Machine-learning estimates, not calculations

crystal  space group  case  method  remark  result
w-aluminum nitride  -  hafnium-sodium pair (Hf<sub>Al</sub>–Na<sub>i</sub>)  ML-HSE06 hybrid DFT  -  complex binding energy for Fermi energy at the conduction band edge (positive if bound) 1.47 eV
zinc-blende ZnSe  F-43m  phosphorus-oxygen pair (P<sub>Zn</sub>–O<sub>i</sub>)  estimated HSE06 hybrid DFT  -  complex binding energy for Fermi energy at the valence band edge (positive if bound) 0.43 eV
4H-silicon carbide  -  silicon-yttrium pair (Si<sub>C</sub>–Y<sub>C</sub>)  ML-HSE06 hybrid DFT  -  complex binding energy for Si<sub>C</sub><sup>0</sup> + Y<sub>C</sub><sup>0</sup> → (Si<sub>C</sub>–Y<sub>C</sub>)<sup>0</sup> (positive if bound) 0.47 eV
Si3N4  P63/m  Mn migration by the interstitial mechanism, β-phase, charge +3  ML-predicted r2SCAN meta-GGA  -  migration barrier 0.26 eV
silicon-I  -  vacancy-copper pair (V<sub>Si</sub>–Cu<sub>i</sub>)  ML-HSE06 hybrid DFT  shallow levels aren't counted  (0/-1) thermodynamic transition level below the conduction band edge 0.48 eV
wurtzite beryllium oxide  -  sulfur-scandium pair (S<sub>O</sub>–Sc<sub>Be</sub>)  ML-HSE06 hybrid DFT  -  complex binding energy for neutral pair from neutral constituents (positive if bound) 0.77 eV
alpha-quartz GeO2  P3121  Ca on Ge's site next to Cl on O's site  surrogate HSE06 hybrid DFT  -  complex binding energy for Ca<sub>Ge</sub><sup>0</sup> + Cl<sub>O</sub><sup>+1</sup> → (Ca<sub>Ge</sub>–Cl<sub>O</sub>)<sup>+1</sup> (positive if bound) 1.65 eV
HfZrO4  Pc  Mg on Zr's site next to Na on Hf's site, an ordered alloy  estimated HSE06 hybrid DFT  -  complex binding energy for Mg<sub>Zr</sub><sup>+1</sup> + Na<sub>Hf</sub><sup>0</sup> → (Mg<sub>Zr</sub>–Na<sub>Hf</sub>)<sup>+1</sup> (positive if bound) 1.36 eV